Rough figures, taken from calculations and perturbed at random

1. monoclinic HfO2, complex of Si in place of one Hf atom and a N atom at an interstitial site: approximate HSE06 transition level above valence band (+1/-1) 3.25 eV